Estimates from a network trained on simulations for known or invented materials (not calculations).

crystal & symmetry & method & density of states at the Fermi level [per eV per atom] \\
\hline
Ca1 Cu6 Pt5 & Cmmm, #65 & ML-r2SCAN meta-GGA & 0.427 \\
Cr1 Mn1 Ru4 Zn2 & P-6m2, #187 & ML-r2SCAN meta-GGA & 0.73 \\
Y2W4Sb3C3 & C2/c & ML-r2SCAN meta-GGA & 0.423 \\
Co1 Ga8 In2 La8 & R-3m, #166 & ML-r2SCAN meta-GGA & 0.533 \\
As4 Ca1 Co1 Ni3 Te1 & P1, #1 & ML-r2SCAN meta-GGA & 0.424 \\
Hf9 Ni2 Sn1 Zr14 & P4/mbm, #127 & ML-r2SCAN meta-GGA & 1.07 \\
Pd6 Si1 & P2_1/c, #14 & ML-r2SCAN meta-GGA & 0.466 \\
Ag1 Ga6 W5 & Immm, #71 & ML-r2SCAN meta-GGA & 0.384 \\
Ba3 In2 Sr1 & Pmc2_1, #26 & ML-r2SCAN meta-GGA & 1.06 \\
Ge3 Y1 Zr1 & P6_3/mmc, #194 & ML-r2SCAN meta-GGA & 0.225 \\
Na3Ni2PdO6 & C2/m & ML-r2SCAN+U & 0.457 \\
Fe2 Nb1 Pd9 Pt1 Zn3 & P2/m, #10 & ML-r2SCAN meta-GGA & 0.451 \\